KTiSe2F in Fddd / ML-DFT-r2SCAN / effective mass (holes) 0.46 mₑ